# Neural-network predictions for real and hypothetical materials

At the ML-r2SCAN level, Co-doped Rh at 550 K shows a free energy of segregation to grain boundaries of -0.18 eV.
According to ML-r2SCAN, the Ni–La antisite pair in La₂Ni [I4/mcm, no. 140] (charge: 0) has an energy to exchange two nearby atoms of 2.79 eV.
According to ML-r2SCAN+rVV10, the Th₃PdTe₂(131) surface [C2/m, no. 12] has a surface energy of 0.98 J/m2.
At the ML-r2SCAN level, CaBe₃P₆H₄N₁₄ [Cmce, no. 64] shows a hole mass of 2.07 m_e.
At the ML-r2SCAN with HSE06 band edges level, MnSi on GaAs(110) (remark: this method failed a lab check) shows an electron barrier of 0.53 eV.
At the ML-HSE06 level, Rb₂Ti₃Nb₂O₁₂ [P1̄, no. 2] shows an electronic permittivity of 3.81.
According to ML-r2SCAN, Ca₅Cu₂Zn [I4/mcm, no. 140] has a shear modulus of 14.1 GPa.
According to ML-RPBE, the LaAg₅In₂(112) surface [P4/mmm, no. 123] has an adsorption energy of S by RPBE of -1.55 eV.
At the ML-r2SCAN+D3 level, amorphous As21Si35Se20Te24 (remark: a learned potential made the glass) shows a formation energy of -0.06 eV/atom.
According to ML-r2SCAN, the Mg₃FeZr₃(201) surface [C2/m, no. 12] has a work function of 3.55 eV.
According to ML-HSE06 + spin-orbit coupling, the InₓGa₁₋ₓAs (x = 0.375)/AlₓGa₁₋ₓAs (x = 0.5625) heterojunction on AlP(110) (remark: this method failed a lab check) has a hole barrier from the first layer into the second of 0.53 eV.
At the ML-r2SCAN, quasi-harmonic to first order level, Sc₆Mn₁₈Ge₁₁ [Immm, no. 71] shows a mean linear thermal expansion at 300 K by r2SCAN of 14.7 10⁻⁶/K.
At the ML-HSE06 + spin-orbit coupling level, the Si₁₋ₓGeₓ (x = 0.71875)/GaAs₁₋ₓSbₓ (x = 0.0625) heterojunction on Ge(110) (remark: this method failed a lab check) shows a hole barrier from the first layer into the second of 0.28 eV.
According to ML-r2SCAN, Y₂MgPt₃Ge₄ [P4̄m2, no. 115] has a formation energy of -0.89 eV/atom.
At the ML-r2SCAN level, the (010) surface of K2Bi2V2MoO12 [Cc] shows an ionization energy of 6.48 eV.
At the ML-r2SCAN+rVV10 with HSE06 band edges level, the MgTe(112̄0)/CaCN₂(112̄0) heterojunction shows a valence offset (film less substrate) of 0.88 eV.